Estimated by a model fitted to DFT

compound  theory  remark  ideal work of separation [J/m^2]
Bi2O2Se (101) (I4/mmm) on top of PtS (110) (P42/mmc)  ML-predicted r²SCAN+rVV10  -  1.19
CoPt (101) (P4/mmm) on top of NiAl (111) (Pm-3m)  ML-predicted r²SCAN+rVV10  -  3.66
I4/mmm Y2BiO2(103) on P63/mmc WB2(0001)  ML-predicted r²SCAN+rVV10  -  2.38
Co (10-10) (P63/mmc) on top of SnS2 (0001) (P-3m1)  ML-predicted r²SCAN+rVV10  this method failed a lab check: work of separation  1.79
HfRu (110) (Pm-3m) on top of ZrSi2 (010) (Cmcm)  ML-predicted r²SCAN+rVV10  -  4.45
WP2 (021) (Cmc21) on top of TeO2 (100) (P41212)  ML-predicted r²SCAN+rVV10  this method failed a lab check: work of separation  0.89
VP (10-10) (P63/mmc) on top of CuGaTe2 (103) (I-42d)  ML-predicted r²SCAN+rVV10  this method failed a lab check: work of separation  0.99
Mo2B (101) (I4/mcm) on top of ScPt3 (100) (Pm-3m)  ML-predicted r²SCAN+rVV10  -  4.91
BiTi8O7 (010) (Cmmm) on top of LaCuO2 (01-12) (R-3m)  ML-predicted r²SCAN+rVV10  this method failed a lab check: work of separation  1.26
Ir (001)/VSi2 (0001)  ML-predicted r²SCAN+rVV10  this method has passed no lab check, and failed one on pairs that react  5.66
ZnTiO3 (10-14) (R-3) on top of MgSc2S4 (110) (Fd-3m)  ML-predicted r²SCAN+rVV10  -  1.3
Pa (110) (I4/mmm) on top of Ru7B3 (0001) (P63mc)  ML-predicted r²SCAN+rVV10  -  6.08